| Compound | Method | Remark | ρ [g/cm^3] |
|---|---|---|---|
| amorphous Hf55Pd45 | ML-r2SCAN | a learned potential made the glass | 13.0 |
| amorphous TiO2/HfO2-doped SiO2 (11 mol% TiO2 and 9 mol% HfO2) | ML-r2SCAN+rVV10 | a learned potential made the glass | 2.8 |
| YZrSi glass (atomic ratio Y:Zr:Si = 73:11:16) | ML-r2SCAN | a learned potential made the glass | 4.6 |
| amorphous Ni44Ta39B17 | ML-r2SCAN | a learned potential made the glass | 12.9 |
| amorphous In27.8Ga9Zn4.1O59.2 | ML-r2SCAN+rVV10 | a learned potential made the glass | 6.5 |
| amorphous Bi30.9Pb11.4O57.7 | ML-r2SCAN+rVV10 | a learned potential made the glass | 8.2 |
| amorphous Sn12.8In10.4Al9.3Zn6.2O61.3 | ML-r2SCAN+rVV10 | a learned potential made the glass | 5.9 |
| TaTiSi glass (atomic ratio Ta:Ti:Si = 39:30:31) | ML-r2SCAN | a learned potential made the glass | 9.5 |
| amorphous Al23.7La12.5Ta2.7O61.1 | ML-r2SCAN+rVV10 | a learned potential made the glass | 4.8 |
| amorphous MoBP (atomic ratio Mo:B:P = 57:23:20) | ML-r2SCAN | a learned potential made the glass | 8.0 |
| amorphous Zr85Cu8P7 | ML-r2SCAN | a learned potential made the glass | 6.5 |
| amorphous Si–Ca–B–Zr–O–N (31.9 at.% Si, 3.7 at.% Ca, 3.3 at.% B, 2.5 at.% Zr, 20.5 at.% O and 38 at.% N) | ML-r2SCAN+rVV10 | a learned potential made the glass | 3.0 |
| amorphous Fe79P12Co9 | ML-r2SCAN | a learned potential made the glass | 7.4 |
| amorphous Zr23.7Mg9.5Si3.3O63.5 | ML-r2SCAN+rVV10 | a learned potential made the glass | 4.8 |
| amorphous Si36Te40S24 | ML-r2SCAN+rVV10 | a learned potential made the glass | 3.5 |
| amorphous Si67B20P7Al6 oxide | ML-r2SCAN+rVV10 | a learned potential made the glass | 2.2 |
| amorphous Si67Mg33 oxynitride with 74% N | ML-r2SCAN+rVV10 | a learned potential made the glass | 2.9 |
| amorphous Zr19.1Si9.9La5.1O65.8 | ML-r2SCAN+rVV10 | a learned potential made the glass | 4.8 |
| amorphous In30.8Al6.4Ga2.8O60 | ML-r2SCAN+rVV10 | a learned potential made the glass | 6.3 |
| amorphous Hf28.2Al4.1Ti1.7O66 | ML-r2SCAN+rVV10 | a learned potential made the glass | 8.7 |
| amorphous Mg53Na47 oxynitride with 21% N | ML-r2SCAN+rVV10 | a learned potential made the glass | 2.7 |
| amorphous La15.8Mg13.3Ti11.3O59.6 | ML-r2SCAN+rVV10 | a learned potential made the glass | 4.9 |
| amorphous Al–Ca–B–O–N (26 at.% Al, 16.2 at.% Ca, 6.9 at.% B, 21.4 at.% O and 29.5 at.% N) | ML-r2SCAN+rVV10 | a learned potential made the glass | 2.9 |
| amorphous P–Pb–O–N (21.8 at.% P, 21.8 at.% Pb, 16.9 at.% O and 39.5 at.% N) | ML-r2SCAN+rVV10 | a learned potential made the glass | 6.3 |
| titanium-silver-tantalum amorphous alloy (48 at.% Ti, 30 at.% Ag and 22 at.% Ta) | ML-r2SCAN | a learned potential made the glass | 9.1 |
| amorphous Lu23.9Mg11.5Sn5.8O58.8 | ML-r2SCAN+rVV10 | a learned potential made the glass | 7.6 |
| amorphous Cr73Lu21Si6 oxide | ML-r2SCAN+rVV10 | a learned potential made the glass | 4.9 |
| amorphous Ga45Zn43In12 oxide | ML-r2SCAN+rVV10 | a learned potential made the glass | 5.5 |
| amorphous Te29.7Ge3.7O66.7 | ML-r2SCAN+rVV10 | a learned potential made the glass | 5.5 |
| amorphous Ta74Mg26 oxynitride with 50% N | ML-r2SCAN+rVV10 | a learned potential made the glass | 8.0 |
| amorphous Ta13.1P9.1Hf5.8Sr2.4O69.6 | ML-r2SCAN+rVV10 | a learned potential made the glass | 5.9 |
| amorphous Al71La18Y11 oxide | ML-r2SCAN+rVV10 | a learned potential made the glass | 4.1 |